| Compound | Functional | Remark | Conduction offset (film less substrate) [eV] |
|---|---|---|---|
| trigonal MgO₂H₂(0001) on cubic InP(110) | ML-r²SCAN+rVV10 with HSE06 band edges | - | 4.77 |
| tetragonal Th₂N₂Te(101) on cubic InP(110) | ML-r²SCAN+rVV10 with HSE06 band edges | - | 1.20 |
| tetragonal InGaP₂(100) [zincblende (110)] on rhombohedral KNdTe₂(101̄4) | ML-r²SCAN+rVV10 with HSE06 band edges | 4f levels left out | 0.20 |
| P63mc CdS(11-20) on R-3m RbTbSe2(0001) | ML-r²SCAN+rVV10 with HSE06 band edges | 4f levels left out | -2.71 |
| orthorhombic Bi₂MoO₆(110) on cubic AlP(110), lattice match 2 | ML-r²SCAN+rVV10 with HSE06 band edges | - | -1.18 |
| tetragonal Ba₂SnO₄(001) on tetragonal Bi₂O₂Se(103) | ML-r²SCAN+rVV10 with HSE06 band edges | - | 1.98 |
| TiO₂(110) (P4₂/mnm) on cubic LuN(100) | ML-r²SCAN+rVV10 with HSE06 band edges | - | -0.40 |
| tetragonal SrHCl(001) on cubic CuBr(100) | ML-r²SCAN+rVV10 with HSE06 band edges | - | 1.38 |